{"compound": "KTmScGaP₂S₁₀", "space_group": "P-1", "method": "ML-r²SCAN", "electron effective mass m* [m_0]": 2.45}
{"compound": "Fr6Mo4W2O21", "space_group": "P63/mmc", "method": "ML-r²SCAN", "electron effective mass m* [m_0]": 15.1}
{"compound": "C₁₄H₉I₃N₂", "space_group": "P-1", "method": "ML-r2SCAN+rVV10", "electron effective mass m* [m_0]": 4.5}
{"compound": "RaTiN₂", "space_group": "Cmce", "method": "ML-r2SCAN+rVV10", "electron effective mass m* [m_0]": 0.80}
{"compound": "Al₂(PO₄)(OH)₃", "space_group": "P-3m1", "method": "ML-r²SCAN", "electron effective mass m* [m_0]": 0.52}
{"compound": "Cs₂CaGeO₄", "space_group": "P1", "method": "ML-r²SCAN", "electron effective mass m* [m_0]": 0.42}
{"compound": "C₁₉H₁₃N₅O₂", "space_group": "Cc", "method": "ML-r2SCAN+rVV10", "electron effective mass m* [m_0]": 8.0}
{"compound": "KLa2LiO4", "space_group": "Cmcm", "method": "ML-r2SCAN+rVV10", "electron effective mass m* [m_0]": 0.95}
{"compound": "InGa3S5", "space_group": "P1", "method": "ML-r2SCAN+rVV10", "electron effective mass m* [m_0]": 0.83}
{"compound": "Dy2GeS5", "space_group": "P-1", "method": "ML-r²SCAN", "electron effective mass m* [m_0]": 0.90}
{"compound": "NaLiZnTe₂", "space_group": "P3m1", "method": "ML-r²SCAN", "electron effective mass m* [m_0]": 0.159}
{"compound": "Zn3ZrTi2N6", "space_group": "P-1", "method": "ML-r²SCAN", "electron effective mass m* [m_0]": 1.25}
{"compound": "Sr6PaTlTe4Br10", "space_group": "I-4", "method": "ML-r2SCAN+rVV10", "electron effective mass m* [m_0]": 24.6}
{"compound": "TlAgPSe₂S", "space_group": "C2/m", "method": "ML-r2SCAN+rVV10", "electron effective mass m* [m_0]": 0.44}
{"compound": "Ac2O2(SO4)", "space_group": "C2/c", "method": "ML-r²SCAN", "electron effective mass m* [m_0]": 0.51}
{"compound": "mercuric bromide (HgBr₂)", "space_group": "Fd-3m", "system": "carriers: electrons", "method": "ML-HSE06 with spin-orbit coupling where it matters", "electron effective mass m* [m_0]": 0.33}
{"compound": "Sc₃Bi₂Pt₂BrO₁₃", "space_group": "C2/m", "method": "ML-r²SCAN", "electron effective mass m* [m_0]": 1.07}
{"compound": "Ba₂Gd₃MgAg₃S₉", "space_group": "P-1", "method": "ML-r²SCAN", "electron effective mass m* [m_0]": 1.12}
{"compound": "NaBiWSO₈", "space_group": "I-4", "method": "ML-r²SCAN", "electron effective mass m* [m_0]": 1.62}
{"compound": "ordered Ca₂Hf₀.₂₅Ti₀.₇₅WO₆", "space_group": "P1", "method": "ML-r2SCAN+U", "electron effective mass m* [m_0]": 2.21}
{"compound": "chromium tantalate (CrTaO₄)", "space_group": "Cmcm", "method": "ML-r2SCAN+U", "electron effective mass m* [m_0]": 1.05}
{"compound": "C12H20O5", "space_group": "C2", "method": "ML-r2SCAN+rVV10", "electron effective mass m* [m_0]": 6.5}
{"compound": "PtSeO₃", "space_group": "C2/m", "method": "ML-r2SCAN+rVV10", "electron effective mass m* [m_0]": 0.93}
{"compound": "K₃Ta₃O₆(BO₃)₂", "space_group": "P-62m", "method": "ML-r²SCAN", "electron effective mass m* [m_0]": 0.61}